Compound	Method	Unrelaxed work of separation [J/m²]
monolayer InSe on Cd(0001)	ML-r2SCAN+rVV10	0.37
Al(110)–monolayer GaS interface	ML-r2SCAN+rVV10	0.32
Zn(10-10)–monolayer SnS interface	ML-r2SCAN+rVV10	0.52
monolayer ZrNCl on Ti(0001)	ML-r2SCAN+rVV10	1.57
WSi2(110)–monolayer WS2 interface	ML-r2SCAN+rVV10	0.69
Ru(10-11)–monolayer MoS2 interface	ML-r2SCAN+rVV10	1.86
ZrN(100)–monolayer GeS interface	ML-r2SCAN+rVV10	1.36
monolayer PbI2 on Co(10-10)	ML-r2SCAN+rVV10	0.58
monolayer PbI2 on Pt(110)	ML-r2SCAN+rVV10	1.36
Cu(100)–monolayer GeSe interface	ML-r2SCAN+rVV10	1.34
TaC(100)–monolayer HfS2 interface	ML-r2SCAN+rVV10	1.04
monolayer PdS2 on As(01-12)	ML-r2SCAN+rVV10	0.34
NbC(100)–monolayer SnS2 interface	ML-r2SCAN+rVV10	1.09
TiS2–monolayer GaSe interface	ML-r2SCAN+rVV10	0.25
monolayer PdSe2 on Au(110)	ML-r2SCAN+rVV10	1.00
Al(111)–monolayer TiS3 interface	ML-r2SCAN+rVV10	1.41